Compound  Theory  Remark  Electron barrier height [eV]
monolayer GeSe on Ga(010)  ML-r²SCAN+rVV10 with HSE06 band edges  this method failed a lab check  0.94